# Estimates from a network trained on simulations

crystal  symmetry  case  functional  remark  result
monoclinic V2Ir3Pt3  Pm  (11-3) facet  ML-r²SCAN  -  γ_surf 2.3 J/m2
As10Sb11S79 glass  -  -  ML-r2SCAN+D3  a learned potential made the glass  formation energy E_f 0.0 eV atom⁻¹
tungsten containing dissolved aluminum at 800 kelvin  -  -  ML-r²SCAN  -  free energy of grain boundary segregation -0.5 eV
tetragonal CsHF2  I4/mcm  (411) facet, from the bulk band edges  ML-r²SCAN  -  ionization potential 7.4 eV
single-layer BiOBr on a Pd (100) electrode  -  -  ML-r2SCAN+rVV10  -  unrelaxed work of adhesion 0.8 J/m2
(B2O3)0.57(Al2O3)0.4(P2O5)0.03 glass  -  -  ML-r2SCAN with HSE06's shift  a learned potential made the glass; this method failed a lab check  estimated Tauc gap 7.0 eV
amorphous Ti51S42Al7 oxide  -  -  ML-HSE06  a learned potential made the glass  estimated bandgap with tail states 4.0 eV
LaScO3/BaTiO3 heterojunction, (001) orientation, at the in-plane lattice constant of KTaO3  -  -  an ML model of a dielectric-dependent hybrid with spin–orbit coupling  this method failed a lab check  hole barrier from LaScO3 into BaTiO3 -0.2 eV
Pnma HfSi (110) on a C2/m Ni3Sn4 (100) substrate  -  -  ML-r2SCAN+rVV10  this method failed a lab check  work of separation per unit area 3.0 J/m2
β-Al0.75In0.25GaO3/β-AlGaO3 heterojunction, (001) orientation, at the in-plane lattice constant of β-Al0.75In0.5Ga0.75O3  -  -  an ML model of a dielectric-dependent hybrid with spin–orbit coupling  this method failed a lab check  hole barrier from β-Al0.75In0.25GaO3 into β-AlGaO3 0.1 eV
Cr(110) on MoSi2(001) (molybdenum disilicide structure)  -  -  ML-r2SCAN+rVV10  this method failed a lab check  interface separation energy 4.2 J/m2
cubic GeN2  Pa-3  point defect Al_Ge  an ML model of the study of a defect (r2SCAN, against HSE06's band edges)  further charges may be stable  defect formation energy for a midgap Fermi level, minimized over the allowed atomic chemical potentials -0.9 eV
rhombohedral La6TeO12  R-3  -  ML-GGA-PBEsol  -  estimated Eg 3.0 eV
TaSi2/ZnO (000-1)  -  -  ML-r²SCAN  -  specific interfacial energy -0.1 J/m2
monoclinic Hf3Ta2InGaSi  P2_1/m  (001) facet  ML-r²SCAN  -  WF 4.3 eV
(SiO2)0.851(Li2O)0.149 glass  -  -  ML-r²SCAN  a learned potential made the glass  static relative permittivity 5.0
Sc0.46Hf0.33Ca0.21O0.967N0.395 glass  -  -  ML-r2SCAN with HSE06's shift  a learned potential made the glass; this method failed a lab check  estimated Tauc gap 3.7 eV
In0.5625Ga0.4375P/Si heterojunction, (110) orientation, at the in-plane lattice constant of Si0.63Ge0.37  -  -  ML-HSE06 with spin–orbit coupling  this method failed a lab check  electron barrier from In0.5625Ga0.4375P into Si -0.4 eV
tetragonal Ho2Te2Pd12S3  P-42_1c  -  ML-r²SCAN  -  direction-averaged coefficient of linear thermal expansion (CLTE) at 300 K 14 ×10⁻⁶ K⁻¹
ZrW2 on 4H-SiC(0001)  -  -  ML-r2SCAN with HSE06 band edges  this method failed a lab check  φBn 1.1 eV
CaLaCu2Ge4  Amm2  -  ML-r²SCAN  -  heat of formation -0.5 eV atom⁻¹
trigonal Ac2H2TeS  P-3m1  -  ML-GW (G₀W₀@r2SCAN)  -  estimated Eg 3.3 eV
trigonal Zr2Cr4O9  P-3c1  -  ML-r2SCAN+U  -  heat of formation -2.8 eV atom⁻¹
(HfO2)0.56(ZrO2)0.26(TiO2)0.18 glass  -  -  ML-r²SCAN  a learned potential made the glass  static relative permittivity 22